Surrogate-model predictions

Within surrogate r²SCAN+rVV10, a film of Al (100) on MgTe (10-10) (remark: this method failed a lab check: work of separation) is found to have a work of separation of 0.5 J/m².
Within surrogate r²SCAN+rVV10, Fddd TiSi2(111) on Fm-3m KCl(100) (remark: this method failed a lab check: work of separation) is found to have a work of separation of 0.3 J/m².
Within surrogate r²SCAN+rVV10, a film of Ni3P (110) on Ir (111) is found to have a work of separation of 3.5 J/m².
Within surrogate r²SCAN+rVV10, Fd-3m SrPd2(111) on P63/mmc K3P(10-10) (remark: this method failed a lab check: work of separation) is found to have a work of separation of 1.1 J/m².
Within surrogate r²SCAN+rVV10, a film of PtAl (111) on ZrPtGe (001) is found to have a work of separation of 3.8 J/m².
Within surrogate r²SCAN+rVV10, P213 PtAl(110) on Fm-3m Mg2Sn(110) (remark: this method failed a lab check: work of separation) is found to have a work of separation of 2.4 J/m².
Within surrogate r²SCAN+rVV10, a film of Co2FeAl (111) on MgB4 (001) (remark: this method failed a lab check: work of separation) is found to have a work of separation of 4.1 J/m².
Within surrogate r²SCAN+rVV10, a film of Cu2ZnGeSe4 (001) on Ca2SnO4 (010) is found to have a work of separation of 1.1 J/m².
a film of fcc Co (110) on Y3TaO7 (110) was studied in surrogate r²SCAN+rVV10 (remark: this method failed a lab check: work of separation), where its work of separation equals 1.6 J/m².
P63/mmc CuS(0001) on P42/nmc Nb4O5(201) was studied in surrogate r²SCAN+rVV10, where its work of separation equals 1.8 J/m².
Within surrogate r²SCAN+rVV10, a film of TiN (100) on Cu2ZnSiTe4 (103) (remark: this method failed a lab check: work of separation) is found to have a work of separation of 0.8 J/m².
Within surrogate r²SCAN+rVV10, a film of Ti3Al (0001) on Ni3Si (111) is found to have a work of separation of 4.7 J/m².
a film of SrCO3 (001) on CaP (10-10) was studied in surrogate r²SCAN+rVV10, where its work of separation equals 0.9 J/m².
Within surrogate r²SCAN+rVV10, a film of Rh (110) on RbSmO2 (10-14) (remark: this method failed a lab check: work of separation) is found to have a work of separation of 1.5 J/m².
I4/m Ga2Te5(100) on R-3m NaYS2(0001) was studied in surrogate r²SCAN+rVV10, where its work of separation equals 0.4 J/m².
Within surrogate r²SCAN+rVV10, a film of SrSnO3 (001) on Si3Ge (112) [diamond structure (110)] is found to have a work of separation of 2.6 J/m².
Within surrogate r²SCAN+rVV10, Pd (001) in contact with rutile-structured GeO2 (110) (remark: this method failed a lab check: a work of adhesion's change between two substrates) is found to have a work of separation of 1.2 J/m².
a film of Cu2GeTe3 (101) on Ti2GaC (0001) was studied in surrogate r²SCAN+rVV10, where its work of separation equals 3.1 J/m².
Within surrogate r²SCAN+rVV10, Pm-3m ZrRu(100) on Cmc21 MoP2(010) is found to have a work of separation of 4.1 J/m².
P42/nmc Nb4O5(100) on F-43m ScAuSn(100) was studied in surrogate r²SCAN+rVV10 (remark: this method failed a lab check: work of separation), where its work of separation equals 2.3 J/m².
a film of Al (100) on CaP (10-10) was studied in surrogate r²SCAN+rVV10 (remark: this method failed a lab check: work of separation), where its work of separation equals 1.3 J/m².
Within surrogate r²SCAN+rVV10, R-3m NaTlO2(10-14) on P63mc GaN(10-10) is found to have a work of separation of 1.4 J/m².
Within surrogate r²SCAN+rVV10, a film of BiTi8O7 (010) on Co2FeAl (100) is found to have a work of separation of 3.3 J/m².
Within surrogate r²SCAN+rVV10, a film of LaMg (110) on Ti2GaC (0001) is found to have a work of separation of 2.7 J/m².